Machine-learning estimates, not calculations

Within surrogate r2SCAN+rVV10, R-3c Cr2O3(0001) on R-3m B(10-11) is found to have a work of interfacial separation of 3.75 J m⁻². a tetragonal HfSiS(001)/orthorhombic CaAg(010) stack was studied in surrogate r2SCAN+rVV10, where its work of interfacial separation equals 1.01 J m⁻². Fm-3m Ni(111) on Pnnm CaBr2(110) was studied in surrogate r2SCAN+rVV10 (remark: this method failed a lab check: work of separation), where its work of interfacial separation equals 0.55 J m⁻². a cubic Yb(110)/cubic SrO(100) stack was studied in surrogate r2SCAN+rVV10 (remark: this method failed a lab check: work of separation), where its work of interfacial separation equals 0.94 J m⁻². an orthorhombic BiCuS2(001)/tetragonal MgGeP2(001) stack was studied in surrogate r2SCAN+rVV10, where its work of interfacial separation equals 0.92 J m⁻². a rhombohedral SrSn2As2(0001)/monoclinic Ni3Sn4(001) stack was studied in surrogate r2SCAN+rVV10, where its work of interfacial separation equals 0.95 J m⁻². a hexagonal TaB2(10-11)/orthorhombic CsS(011) stack was studied in surrogate r2SCAN+rVV10 (remark: this method failed a lab check: work of separation), where its work of interfacial separation equals 0.39 J m⁻². a cubic Ag(111)/cubic LaH2(110) stack was studied in surrogate r2SCAN+rVV10, where its work of interfacial separation equals 1.37 J m⁻². Fm-3m Al(111) on Pm-3m UO3(100) was studied in surrogate r2SCAN+rVV10 (remark: this method failed a lab check: work of separation), where its work of interfacial separation equals 1.77 J m⁻². Ag(111) on top of MgB-terminated MgB2(10−14) was studied in surrogate r2SCAN+rVV10 (remark: this method has passed no lab check, and failed one on pairs that react), where its work of separation (WoS) equals 1.95 J m⁻². Within surrogate r2SCAN+rVV10, a tetragonal YPO4(100)/tetragonal ZrGeO4(112) stack is found to have a work of interfacial separation of 2.02 J m⁻². Within surrogate r2SCAN+rVV10, a hexagonal C(0001)/monoclinic Zn2V2O7(110) stack (remark: this method failed a lab check: work of separation) is found to have a work of interfacial separation of 0.28 J m⁻². Sr(111) on top of Ta2Si(101) was studied in surrogate r2SCAN+rVV10 (remark: this method has passed no lab check, and failed one on pairs that react), where its work of separation (WoS) equals 1.78 J m⁻². Within surrogate r2SCAN+rVV10, a cubic Nb(100)/tetragonal NiSi3P4(100) stack (remark: this method failed a lab check: work of separation) is found to have a work of interfacial separation of 4.21 J m⁻². a cubic HfC(100)/cubic PrH2(110) stack was studied in surrogate r2SCAN+rVV10, where its work of interfacial separation equals 1.47 J m⁻². a hexagonal WC(10-11)/trigonal Ag2F(01-11) stack was studied in surrogate r2SCAN+rVV10, where its work of interfacial separation equals 2.65 J m⁻². a hexagonal V2AlC(0001)/orthorhombic FeP2(001) stack was studied in surrogate r2SCAN+rVV10 (remark: this method failed a lab check: work of separation), where its work of interfacial separation equals 5.01 J m⁻². Within surrogate r2SCAN+rVV10, a cubic Ca3BiN(100)/cubic ThO2(111) stack is found to have a work of interfacial separation of 0.97 J m⁻². Pm-3m FeCo(110) on Pnma YCuS2(101) was studied in surrogate r2SCAN+rVV10 (remark: this method failed a lab check: work of separation), where its work of interfacial separation equals 1.85 J m⁻². Within surrogate r2SCAN+rVV10, a rhombohedral PtCoO2(0001)/trigonal CaI2(0001) stack (remark: this method failed a lab check: work of separation) is found to have a work of interfacial separation of 1.16 J m⁻². a cubic SrHg(110)/orthorhombic Y4C5(100) stack was studied in surrogate r2SCAN+rVV10, where its work of interfacial separation equals 1.2 J m⁻². a cubic LaRu2(100)/tetragonal TiGa3(001) stack was studied in surrogate r2SCAN+rVV10, where its work of interfacial separation equals 3.74 J m⁻². Within surrogate r2SCAN+rVV10, a monoclinic As2Te3(001)/rhombohedral RbHoS2(0001) stack is found to have a work of interfacial separation of 0.29 J m⁻². Within surrogate r2SCAN+rVV10, Pnma GdGaO3(001) on Fm-3m CaF2(110) is found to have a work of interfacial separation of 1.55 J m⁻². Within surrogate r2SCAN+rVV10, a trigonal HfS2(0001)/rhombohedral ZnPdF6(0001) stack is found to have a work of interfacial separation of 0.29 J m⁻². Within surrogate r2SCAN+rVV10, a cubic ZrMo2(110)/orthorhombic Ag2BaSnSe4(001) stack (remark: this method failed a lab check: work of separation) is found to have a work of interfacial separation of 2.64 J m⁻². Within surrogate r2SCAN+rVV10, a rhombohedral Sb(0001)/trigonal IrGe4(10-10) stack is found to have a work of interfacial separation of 0.86 J m⁻². a tetragonal Gd2BiO2(001)/cubic Al(110) stack was studied in surrogate r2SCAN+rVV10, where its work of interfacial separation equals 2.01 J m⁻². a cubic LiTl(100)/rhombohedral BaSnF6(10-10) stack was studied in surrogate r2SCAN+rVV10 (remark: this method failed a lab check: work of separation), where its work of interfacial separation equals 1.3 J m⁻². Within surrogate r2SCAN+rVV10, a trigonal La2O2S(0001)/rhombohedral Sb2Te2Se(0001) stack is found to have a work of interfacial separation of 0.39 J m⁻². a hexagonal SrPd5(10-10)/hexagonal Hf(0001) stack was studied in surrogate r2SCAN+rVV10, where its work of interfacial separation equals 4.98 J m⁻². Within surrogate r2SCAN+rVV10, an orthorhombic ZrO2(110)/tetragonal CuAlS2(110) stack is found to have a work of interfacial separation of 1.62 J m⁻².